Estimates, from a fitted model

Each compound, then its ML-estimated polycrystalline bulk modulus [gigapascals]
Ti4N3 = 236
Y0.26Sc0.74H2 = 86
Ni2CO4 = 143
Ca3Si9Ge36C = 74
Fe2.6128Cr0.2272Al0.08O4 = 189
Eu2CdSb2 = 41.1
Nd6W4O21 = 135
V3NiO8 = 117
CrPdO4 = 36.4
Tb0.98Ce0.02 = 39.1
Eu0.92Ni4Sb5.69Ge6.31 = 92
Ba6B7P3Rh2S24 = 31.4
Na(OsSb3)4 = 106
LiOsO4 = 35.2
Gd0.6Tb0.4Pd3B0.44 = 146
Te1.58Sb5.42Mo3 = 111
CaY4Cu2O9 = 132
BaGaO2F = 94
Ce3IrS6 = 90
Mg3Co2O6 = 187
Nb2Cd4O9 = 142
W2P3 = 223
RbRhO2 = 98
CaZn(GeS3)2 = 41.6